Approximate values from a learned model for possibly hypothetical materials

ML-r2SCAN+rVV10 run on TaN (100)/ML MoSi2N4 contact finished: ideal work of separation (unrelaxed) = 0.85 J/m²
ML-r²SCAN run on La2YAgS5 (Cmc21), (110) surface finished: E_vac − E_VBM = 5.49 eV
ML-r²SCAN run on BiNa3Sb2Se6 (No. 2), (10-1) surface plane finished: E_vac − E_VBM = 4.92 eV
ML-r²SCAN run on a-SiO2/(Zr,Sr)Ox/a-HfO2 (Zr:Sr = 75:25 in the interlayer) (remark: a learned potential made the glass; this method failed a lab check; the HfO2 is largely crystalline) finished: gate threshold voltage shift = -0.417 V